Estimated by a model fitted to DFT

| Formula | Theory | Work of separation (WoS) [J/m2] |
|---|---|---|
| Pbcn Mo2C(010) on P4/nmm HfSiS(001) | estimated r2SCAN+rVV10 | 1.78 |
| Pm-3n V3Ge(111) on Pm-3m SrTl(111) | estimated r2SCAN+rVV10 | 2.1 |